Estimates, from a fitted model

For each compound: ML-estimated thermal conductivity [W/(m K)]; ML-estimated compression modulus [GPa]; ML-estimated Debye characteristic temperature [K]; ML-estimated CTE [10⁻⁶/K]; ML-estimated Young's modulus [gigapascals]
Ba$_6$Li$_{23}$ 16.0 10.9 188 35.5 11.0
Cd0.89Mn0.11Te 1.79 40.3 153 5.9 36.5
CeSLaSe$_2$ 1.00 71 239 13.3 79
K$_2$LiS$_4$Sb 1.09 18.8 203 30.1 20.4
Mg$_{0.79}$Zn$_{0.21}$Se 4.45 54 259 6.2 48.8
Pr2C2O7 1.51 94 408 17.7 105
Ga$_5$AgSe$_8$ 1.64 43.0 230 9.2 56
SrNiC$_2$O$_6$ 3.42 91 478 14.7 106